Machine-learning estimates, not calculations

{"formula": "brookite-type TiO2(110)–Zr(0001) interface", "xc": "surrogate r2SCAN+rVV10", "remark": "this method failed a lab check: a work of adhesion's change between two substrates", "separation work [J/m²]": 3.14}
{"formula": "polar orthorhombic hafnia-type HfO2(210)–Cu3Au(111) interface", "xc": "surrogate r2SCAN+rVV10", "remark": "this method failed a lab check: a work of adhesion's change between two substrates", "separation work [J/m²]": 1.04}
{"formula": "Pm-3m PrCd(111) on P-3m1 HfS2(0001)", "xc": "surrogate r2SCAN+rVV10", "remark": "this method failed a lab check: work of separation", "ideal work of separation (W_sep) [J/m²]": 1.4}
{"formula": "P63/mcm Hf5Si3(0001) on Pm-3m MgPd(111)", "xc": "surrogate r2SCAN+rVV10", "ideal work of separation (W_sep) [J/m²]": 4.13}